# A fitted model's guesses for possibly hypothetical materials (not calculations)

[ML-DFT-r2SCAN] Y2In6Fe17Si3B8 (C2, #5): transverse sound speed = 3.38 km/s
[ML-DFT-r2SCAN] Ca2MnPtP (P4/mmm): transverse sound speed = 2.45 km/s
[ML-r²SCAN+rVV10] La6As2O3Se (C2/m, #12): transverse sound speed = 2.58 km/s
[ML-r²SCAN+U] Sr2MgMn(P2O7)2 (P1, #1): transverse sound speed = 3.16 km/s
[ML-DFT-r2SCAN] Ba2Ag6SbAs (R-3m, #166): transverse sound speed = 1.60 km/s
[ML-DFT-r2SCAN] Am3DyC2S2 (P3m1, #156): transverse sound speed = 2.35 km/s
[ML-DFT-r2SCAN] In3Rh2 (Pm-3n, #223): transverse sound speed = 2.16 km/s
[ML-r²SCAN+rVV10] P2SnS4 (R-3m, #166): transverse sound speed = 2.06 km/s
[ML-DFT-r2SCAN] Ti4In3 (P63/m, #176): transverse sound speed = 2.85 km/s
[ML-DFT-r2SCAN] Er2Zr3Sn4 (P21/c, #14): transverse sound speed = 2.52 km/s
[ML-DFT-r2SCAN] Cu6Au (I4/mmm, #139): transverse sound speed = 2.11 km/s
[ML-DFT-r2SCAN] Mg3Si6N8 (P4332): transverse sound speed = 5.66 km/s
[ML-DFT-r2SCAN] Zr3PtC (Cmcm): transverse sound speed = 2.93 km/s
[ML-DFT-r2SCAN] PdAl6Ge2 (P-62m, #189): transverse sound speed = 2.39 km/s
[ML-DFT-r2SCAN] Zr4Al12Co9Ir6 (Cm, #8): transverse sound speed = 3.22 km/s
[ML-r²SCAN+rVV10] Sn3VS8 (R-3m, #166): transverse sound speed = 2.25 km/s
[ML-r²SCAN+rVV10] Rb5Bi3 (P63/mcm, #193): transverse sound speed = 1.26 km/s
[ML-r²SCAN+rVV10] Ba2OSe (P4/nmm): transverse sound speed = 1.93 km/s
[ML-DFT-r2SCAN] Ba6NiPd (P-31c, #163): transverse sound speed = 1.31 km/s
[ML-DFT-r2SCAN] Ce2Cr12P7 (P-6): transverse sound speed = 3.81 km/s
[ML-DFT-r2SCAN] La9Cu9Au2 (I-4m2, #119): transverse sound speed = 1.44 km/s
[ML-DFT-r2SCAN] Ba2PdH4 (Pnma): transverse sound speed = 2.04 km/s
[ML-DFT-r2SCAN] Rh4InSb3 (Pm, #6): transverse sound speed = 2.45 km/s
[ML-DFT-r2SCAN] Sc6Ge2FeSe3 (C2/m, #12): transverse sound speed = 3.20 km/s
[ML-DFT-r2SCAN] Sr23NiNb4O32 (P1, #1): transverse sound speed = 3.23 km/s
[ML-DFT-r2SCAN] Ba3SrTa8 (R3m, #160): transverse sound speed = 1.43 km/s
[ML-DFT-r2SCAN] Tc8Si2P (C2/m): transverse sound speed = 3.51 km/s
[ML-DFT-r2SCAN] PtCu4Au5 (P4/mmm, #123): transverse sound speed = 1.41 km/s
[ML-DFT-r2SCAN] NbNiMg (Imma, #74): transverse sound speed = 3.23 km/s
[ML-DFT-r2SCAN] CdCuS2 (Pmc21, #26): transverse sound speed = 1.84 km/s
[ML-DFT-r2SCAN] P2Zn2B (Cmcm, #63): transverse sound speed = 3.32 km/s
[ML-DFT-r2SCAN] Ba2Co2O5 (Pnma): transverse sound speed = 2.53 km/s